Learned estimates of DFT results for materials that may not exist

We ran ML-r2SCAN+rVV10 on the (10-12) surface of Mn3S2Se (P-3m1) and found that its surface formation energy is 0.58 J/m^2.

We ran ML-r2SCAN meta-GGA on the trigonal Ni11Sb(10-12) surface (P-3m1) and found that its surface formation energy is 1.84 J/m^2.